Surrogate-model predictions

We ran estimated HSE06 on a pair made of vanadium at an interstitial site and a Ti-for-Hf substitution in monoclinic HfO₂ (remark: shallow levels aren't counted) and found that its transition level below conduction band (+3/+2) is 3.19 eV.